Estimates, from a fitted model

Table. ML-estimated bandgap [electron-volts].
La3NaGeS7 = 2.86
Al0.58Ga0.42As = 2.12
Ba2GeSe2S2 = 2.67
AgAsS3F6 = 2.79
AlSb0.1As0.9 = 1.93
Sc0.995Na0.005NO4 = 4.41
K3ScAs2S8 = 2.13
La2ZnPd0.92Hg0.08O6 = 1.75